| compound | symmetry | case | method | surface energy [J/m²] |
|---|---|---|---|---|
| Sr2IrTaO6 | P21/c | (010) surface | ML-r2SCAN | 1.65 |